Approximate values: calculated results with some random noise added.

The approximate r²SCAN+rVV10 with HSE06 band edges data give the Ec(CdBr2) - Ec(HfS2) for CdBr2 on HfS2 as 1.16 eV.
Modelling 1L-HfSe3/1L-BiITe with approximate r²SCAN+rVV10 with HSE06 band edges, one finds that the Ec(HfSe3) - Ec(BiITe) is 0.09 eV.
Density functional theory with approximate r²SCAN+rVV10 with HSE06 band edges puts the Ec(SnO) - Ec(phosphorene) for 1L-SnO/1L-phosphorene at 1.9 eV.
Based on approximate r²SCAN+rVV10 with HSE06 band edges, the Ec(TeO2) - Ec(HfNBr) for 1L-TeO2/1L-HfNBr is estimated at 1.07 eV.
Entry for 1L-W0.25Mo0.75Se2/1L-HfSeS: approximate r²SCAN+rVV10 with HSE06 band edges Ec(Mo0.75W0.25Se2) - Ec(HfSeS) = about 0.42 eV.
With the approximate r²SCAN+rVV10 with HSE06 band edges functional, the Ec(MoSeS) - Ec(WTeS) for MoSeS on WTeS works out to about -0.03 eV.
For 1L-ZrSe2/1L-WTe2 (remark: unreliable, as it has next to no gap), approximate r²SCAN+rVV10 with HSE06 band edges gives the Ec(ZrSe2) - Ec(WTe2) as -1.1 eV.
The predicted Ec(WS2) - Ec(Sb2Te3) for 1L-WS2/1L-Sb2Te3, using approximate r²SCAN+rVV10 with HSE06 band edges, is 0.36 eV.
Approximate r²SCAN+rVV10 with HSE06 band edges Ec(PtSTe) - Ec(HfSeS) for 1L-PtSTe/1L-HfSeS: about 0.91 eV.
Here the Ec(PdSe2) - Ec(ZrS2) for 1L-PdSe2/1L-ZrS2 is given by approximate r²SCAN+rVV10 with HSE06 band edges as 1.5 eV.
The approximate r²SCAN+rVV10 with HSE06 band edges value of the Ec(MoTeS) - Ec(WSeTe) for MoTeS on WSeTe (remark: unreliable, as it has next to no gap) is -1.25 eV.
For reference, the approximate r²SCAN+rVV10 with HSE06 band edges Ec(BiOCl) - Ec(WTeS) for 1L-BiOCl/1L-WTeS is -0.2 eV.
The Ec(SnS2) - Ec(Mo0.25W0.75Te2) obtained with approximate r²SCAN+rVV10 with HSE06 band edges for SnS2 on Mo0.25W0.75Te2 (remark: unreliable, as it has next to no gap) is -0.77 eV.
